triclinic Rb5GeO3(NK)(NK2) [#2] by ML-B3LYP => E_f -0.77 eV per atom
rhombohedral MgScReN4 [#146] by ML-r²SCAN => E_f -0.92 eV per atom
Sr6Dy4Al2Te3N8 [C2] by ML-r2SCAN+rVV10 => E_f -1.55 eV per atom
K2Ba4Zn2Au21 [C2/m] by ML-r²SCAN => E_f -0.46 eV per atom